compound & space group & theory & interband ε2 (1.25 eV) \\
\hline
ZnNi$_{3}$Nb$_{2}$ & No. 194 & ML-r²SCAN & 45.9 \\
ScZrB$_{4}$ & No. 119 & ML-r²SCAN & 6.6 \\
IrNi$_{4}$Sc$_{2}$Si$_{3}$ & No. 115 & ML-r²SCAN & 25.9 \\
In$_{2}$Au$_{3}$Ag$_{2}$ & No. 12 & ML-r²SCAN & 30.5 \\